Machine-learning estimates, not calculations

Ta(110) on K-ended KMgF3(001) (cubic perovskite structure) by surrogate r²SCAN+rVV10 (remark: this method failed a lab check: a work of adhesion's change between two substrates) => ideal work of separation 0.44 J/m2
Y₃Ge₄(001)/YB₄(100) by surrogate r²SCAN+rVV10 => ideal work of separation 1.96 J/m2
Cd(0001) on ZrO2(001) (baddeleyite structure) by surrogate r²SCAN+rVV10 (remark: this method failed a lab check: a work of adhesion's change between two substrates) => ideal work of separation 0.51 J/m2
Cmcm YGe(010) on C2/m CuNbO3(110) by surrogate r²SCAN+rVV10 (remark: this method failed a lab check: work of separation) => ideal work of separation 1.85 J/m2